{"compound": "Zn0.4375Cd0.125Mg0.4375S0.6875Te0.3125/AlAs1−xSbx (x = 0.5625) heterojunction on a (001) InP substrate", "method": "ML-HSE06 + SOC", "remark": "this method failed a lab check", "hole barrier from the first layer into the second [eV]": -1.03}
{"compound": "Cs2Ge2P7Rb11", "space_group": "Cmc21, no. 36", "method": "ML-HSE06", "estimated band gap [eV]": 1.19}
{"compound": "Cr3Hf/amorphous HfSiO4", "method": "ML-r²SCAN", "remark": "a learned potential made the glass", "unrelaxed work of separation [J/m²]": 2.30}
{"compound": "As2Mg2Sr (0001) surface", "space_group": "P-3m1, no. 164", "method": "ML-r2SCAN+rVV10", "ionization potential [eV]": 4.09}
{"compound": "Fe3Ta2Zn (11-20) surface", "space_group": "P63/mmc, no. 194", "method": "ML-RPBE", "adsorption energy of CH3 by RPBE [eV]": 0.17}
{"compound": "AgBiS3Sr", "space_group": "P21/m, no. 11", "method": "ML-r2SCAN+rVV10", "bulk modulus [GPa]": 53}
{"compound": "Hf25O30SeS19", "space_group": "C2", "method": "ML-HSE06", "estimated band gap [eV]": 2.91}
{"compound": "Pt3Cu on amorphous ZrO2 with 4.5 O/nm² between them", "method": "ML-r²SCAN", "remark": "a learned potential made the glass; this method failed a lab check", "effective work function [eV]": 5.78}
{"compound": "Ba2Mg7Si7Pd6Ru2", "space_group": "P-62m", "method": "ML-r²SCAN", "formation energy [eV per atom]": -0.57}
{"compound": "As2O8SiSr", "space_group": "C2/m, no. 12", "method": "ML-r²SCAN", "static dielectric constant": 10.0}
{"compound": "largely disordered Cd on amorphous HfO2", "method": "ML-r²SCAN", "remark": "a learned potential made the glass", "unrelaxed work of separation [J/m²]": 0.52}
{"compound": "fcc Sn", "system": "dilute O dopant", "method": "ML-r²SCAN", "heat of solution from its element [eV]": -0.59}